SrRu(0001) surface (space group R3̄m) was studied in ML-r2SCAN, where its E_ads of CO (r2SCAN) equals -0.8 eV.
Mn₃Ag₇(201̄) surface (space group C2/m) was studied in ML-r2SCAN, where its E_ads of CO (r2SCAN) equals -0.8 eV.
The (001) surface of CaCrC (space group P4/nmm) was studied in ML-RPBE, where its OH adsorption energy (RPBE) equals -2.1 eV.
YMg₃Ni₈(112̄3) surface (space group R3m) was studied in ML-r2SCAN, where its chlorine adsorption energy calculated with the r²SCAN functional equals -2.5 eV.